Estimated by a model fitted to DFT

compound & method & remark & work of separation [J/m²] \\
\hline
Immm Rb2PtS2(001) on R-3c CaCO3(10-14) & surrogate r²SCAN+rVV10 & - & 0.34 \\
Fm$\bar{3}$m Cu(111) on top of Pmc2$_1$ ScAlN$_2$(110) [wurtzite (10-10)] & surrogate r²SCAN+rVV10 & this method failed a lab check: work of separation & 1.86 \\
P213 CoSi(100) on C2/c LuNbO4(110) & surrogate r²SCAN+rVV10 & this method failed a lab check: work of separation & 1.07 \\
Pm$\bar{3}$m HfRu(110) on top of P6$_3$mc MoN(10$\bar{1}$1) & surrogate r²SCAN+rVV10 & - & 4.15 \\
Pnnm PtO$_2$(110) on top of R$\bar{3}$m LaCuO$_2$(01$\bar{1}$2) & surrogate r²SCAN+rVV10 & - & 1.79 \\
I$\bar{4}$2m Cu$_2$CdSnS$_4$(001) on top of Amm2 BaTiO$_3$(010) & surrogate r²SCAN+rVV10 & - & 0.56 \\
C2/m Sr$_2$Ru$_3$O$_{10}$(100) on top of P4$_2$/nmc ZrO$_2$(101) & surrogate r²SCAN+rVV10 & this method failed a lab check: work of separation & 0.7 \\
Pt(111) on ZnAl2O4(001) (spinel structure) & surrogate r²SCAN+rVV10 & this method failed a lab check: a work of adhesion's change between two substrates & 0.98 \\
Im$\bar{3}$m Mo(110) on top of R$\bar{3}$m RbDyS$_2$(10$\bar{1}$1) & surrogate r²SCAN+rVV10 & this method failed a lab check: work of separation & 1.39 \\
Pm-3m Pd3Sn(111) on R-3 CaPdF6(11-20) & surrogate r²SCAN+rVV10 & this method failed a lab check: work of separation & 1.08 \\
Pm$\bar{3}$m ZrRu(100) on top of P4$_2$/mnm SnO$_2$(100) & surrogate r²SCAN+rVV10 & this method failed a lab check: work of separation & 4.82 \\
film of TiN(001) on KCl(001) & surrogate r²SCAN+rVV10 & this method failed a lab check: a work of adhesion's change between two substrates & 0.34 \\
Fm$\bar{3}$m YSe(100) on top of P$\bar{3}$m1 PtTe$_2$(0001) & surrogate r²SCAN+rVV10 & - & 0.97 \\
P6$_3$/mmc PtSn(10$\bar{1}$1) on top of I4$_1$/amd Mo$_2$N(001) & surrogate r²SCAN+rVV10 & - & 2.78 \\
film of Al(111) on WO$_3$(010) & surrogate r²SCAN+rVV10 & this method failed a lab check: a work of adhesion's change between two substrates & 1.63 \\
P4$_2$/mnm MnO$_2$(100) on top of I$\bar{4}$2d ZnCN$_2$(100) & surrogate r²SCAN+rVV10 & - & 1.04 \\
Fm-3m HfC(100) on C2/m Y2Si2O7(010) & surrogate r²SCAN+rVV10 & this method failed a lab check: work of separation & 1.41 \\
I4$_1$/amd MoB(001) on top of P6$_3$/mmc Hf(0001) & surrogate r²SCAN+rVV10 & - & 5.02 \\
P6$_2$22 NbGe$_2$(10$\bar{1}$0) on top of P6$_4$22 TaSi$_2$(10$\bar{1}$0) & surrogate r²SCAN+rVV10 & - & 4 \\
Fm$\bar{3}$m Pt(100) on top of Fm$\bar{3}$m Co$_2$FeAl(111) & surrogate r²SCAN+rVV10 & - & 4.68 \\
P4/mmm BaNb$_4$O$_6$(001) on top of Pnma Pd$_3$B(110) & surrogate r²SCAN+rVV10 & - & 1.55 \\
C2/c Ta$_6$S(100) on top of P2/c ScNbO$_4$(110) & surrogate r²SCAN+rVV10 & this method failed a lab check: work of separation & 2.06 \\
Fm$\bar{3}$m Al(111) on top of R$\bar{3}$ ZnPdF$_6$(0001) & surrogate r²SCAN+rVV10 & this method failed a lab check: work of separation & 5.15 \\
P6$_3$/mmc Ti$_2$AlN(10$\bar{1}$0) on top of P6/mmm BaAg$_5$(10$\bar{1}$0) & surrogate r²SCAN+rVV10 & - & 1.52 \\